YTi2MoN4 in P4/nmm
functional: ML-r2SCAN meta-GGA
phonon-limited resistivity at 300 K: 55 μΩ cm

TbTa2Sn6 in No. 191
functional: ML-r2SCAN meta-GGA
phonon-limited resistivity at 300 K: 50 μΩ cm